Neural-network predictions for real and hypothetical materials.

We ran ML-DFT (r2SCAN) on Ca₂ZnGe (P2₁/m, #11) and found that its reflectance at 650 nm is 57 %. We ran ML-DFT (r2SCAN) on Ca₂Zn₃Al (Fmmm, #69) and found that its reflectance at 650 nm is 76 %.